Estimates for ideal, clean interfaces

estimated r²SCAN+rVV10 predicts that a film of Pm3̄m Ti₃AlC(100) on Fm3̄m KBr(100) (remark: this method failed a lab check: work of separation) has a work of separation of 0.5 J/m².
estimated r²SCAN+rVV10 predicts that a film of Fm3̄m Pb(100) on Pnma SrGd₂O₄(001) (remark: this method failed a lab check: work of separation) has a work of separation of 0.6 J/m².
estimated r²SCAN+rVV10 predicts that C2/m TaAs2(20-1) on C2/m Ti8Se3(20-1) has a work of separation of 4 J/m².
estimated r²SCAN+rVV10 predicts that Pm-3m LaCd(100) on P6/mmm VB2(10-11) has a work of separation of 2.9 J/m².
estimated r²SCAN+rVV10 gives P42/mnm TaO2(101) on P63/mmc Pt2B(0001) a work of separation of 2.6 J/m².
estimated r²SCAN+rVV10 gives a film of Pnnm CrB₄(100) on P6/mmm TiB₂(101̄1) a work of separation of 4.3 J/m².
estimated r²SCAN+rVV10 gives a film of Im3̄m Ta(111) on Pnma CaZrO₃(010) (remark: this method failed a lab check: work of separation) a work of separation of 2.5 J/m².
estimated r²SCAN+rVV10 gives a film of Ccce AuSn₄(010) on F4̄3m InSb(100) (remark: this method failed a lab check: work of separation) a work of separation of 1.1 J/m².
estimated r²SCAN+rVV10 predicts that a film of Im3̄m W(110) on I4̄2m Cu₂WS₄(001) (remark: this method failed a lab check: work of separation) has a work of separation of 1.8 J/m².
estimated r²SCAN+rVV10 gives Pm-3m FeRh(110) on Fd-3m Ti2C(110) a work of separation of 3.8 J/m².
estimated r²SCAN+rVV10 gives Pm-3m YPd3(110) on Pa-3 PtAs2(110) (remark: this method failed a lab check: work of separation) a work of separation of 3 J/m².
estimated r²SCAN+rVV10 predicts that a film of P6₃/mmc Hf₂S(101̄0) on Pm3̄m NiAl(110) has a work of separation of 2.5 J/m².
estimated r²SCAN+rVV10 predicts that Pm-3m YZn(100) on R-3m NaLuS2(10-14) (remark: this method failed a lab check: work of separation) has a work of separation of 1.1 J/m².
estimated r²SCAN+rVV10 gives a film of P6₃/mmc C(0001) on P6₃/mmc Li₃As(101̄1) (remark: this method failed a lab check: work of separation) a work of separation of 0.5 J/m².
estimated r²SCAN+rVV10 gives Cmcm TiSi2(010) on Cmcm Pd3Te2(010) a work of separation of 3 J/m².
estimated r²SCAN+rVV10 gives In(101) on Ti-terminated Ti₂AlC(0001) (remark: this method has passed no lab check, and failed one on pairs that react) a work of separation of 3.2 J/m².